compound  symmetry  case  method  remark  result
TbY  Fm-3m, cubic  -  ML-r2SCAN+rVV10  without LO-TO splitting  highest zone-center phonon frequency 113 cm-1
ZrPd6Pt2  C2/m, monoclinic  (31-1)-oriented surface  ML-r2SCAN  -  work function 4.89 eV
Ag3CuIn4Te8  P-4, tetragonal  -  ML-HSE06  -  predicted band gap 0.97 eV
Li2Cd2O3  C2, monoclinic  -  ML-r2SCAN  -  predicted band gap 1.16 eV
tetragonal Sr2ZnN2(001) on tetragonal CdZnTe2(112) [zincblende (110)]  -  -  ML-r2SCAN+rVV10 with HSE06 band edges  -  valence offset (film less substrate) 0.81 eV
PdPt  P4/mmm, tetragonal  -  ML-r2SCAN  -  phonon-limited resistivity at 300 K 8.8 μΩ cm
YMo/a-HfO2  -  -  ML-r2SCAN  a learned potential made the glass  unrelaxed work of separation 3.34 J/m²
non-crystalline MgYOx (Mg:Y = 62:38)  -  -  ML-r2SCAN+rVV10  a learned potential made the glass  Young's modulus 116 GPa
In0.9375Al0.0625As0.875Sb0.125/InxAl1−xAs (x = 0.6875) heterojunction, strained to InAs (001)  -  -  ML-HSE06 with spin–orbit coupling  this method failed a lab check  hole barrier from the first layer into the second 0.18 eV
cubic K2SiF6(110)/β-In2S3(001) interface  -  -  ML-r2SCAN+rVV10  this method failed a lab check  work of separation 0.29 J/m²
Li4Ta3SbO12  R3, rhombohedral  migration of the Li interstitial, ion charge: 1, path: the easiest  ML-r2SCAN on a learned potential's paths  -  migration barrier 0.79 eV
TaRe2Si  Fm-3m, cubic  (211)-oriented surface  ML-r2SCAN  -  work function 4.40 eV
AcP3O9  C2221, orthorhombic  -  ML-r2SCAN  -  electronic permittivity by r2SCAN 2.56
Sr3ThS7  P3m1, trigonal  -  ML-r2SCAN+rVV10  -  mean electron effective mass 0.74 m_e
K4FeTe3  Pnma, orthorhombic  (011)-oriented surface, from the bulk band edges  ML-HSE06  -  ionization energy 3.52 eV
Na2Tl(CO3)(PO4)  P21/m, monoclinic  -  ML-r2SCAN  -  mean electron effective mass 0.81 m_e
HfMoC2  R-3m, rhombohedral  (10-14)-oriented surface  ML-r2SCAN  -  adsorption energy of O by r2SCAN -0.45 eV
Li3Y2TiTe6  C2/m, monoclinic  -  ML-r2SCAN  -  mean electron effective mass 1.14 m_e
non-crystalline As–Se–S (53 at.% As, 12 at.% Se and 35 at.% S)  -  -  ML-r2SCAN+D3  a learned potential made the glass  formation energy -0.01 eV/atom
tetragonal SrHCl(001) on cubic BaSnO3(110), coincidence cell 2  -  -  ML-r2SCAN+rVV10 with HSE06 band edges  -  valence offset (film less substrate) 1.09 eV
AgTc/a-Al2O3, interfacial oxygen 2 nm⁻²  -  -  ML-r2SCAN  a learned potential made the glass; this method failed a lab check  effective work function 4.60 eV
crystalline PdC on amorphous Al2O3  -  -  ML-r2SCAN  a learned potential made the glass; this method failed a lab check  effective work function 4.54 eV
SrCrO4  I41/amd, tetragonal  -  ML-HSE06 with spin-orbit coupling  -  predicted band gap 3.90 eV
bilayer TaS3  -  -  ML-r2SCAN+rVV10  this method failed a lab check  work of separation 0.345 J/m²